Estimates, from a fitted model

Columns: ML-estimated band gap [eV]; ML-estimated ΔH_f [eV per atom]; ML-estimated linear thermal expansion coefficient [ppm/°C]; ML-estimated Vickers hardness [GPa]; ML-estimated volume per atom [Å³ per atom]
Rb5InGa8: 0.59 -0.22 27.8 2.13 30
Ga1.98Fe0.02O3 (C2/m, monoclinic): 4.5 -2.3 5.6 11.8 10.5
TbV0.7Sb0.3O4: 3.4 -3.0 4.9 6.7 13.6
Fe1.02Te0.8S0.2 (P4/nmm, tetragonal): 0.52 -0.22 17.2 1.88 21
Ba1.92Sr0.08V4Te3O18: 2.6 -2.2 11.8 4.12 14.9
CsLi0.3W1.7O6: 3.5 -2.3 14.5 4.35 15.7
Cd0.94Mg0.06Y2Te4: 1.3 -1.3 9.2 1.81 34
Zn2W3O8: 1.8 -2.0 6.8 9.4 11.1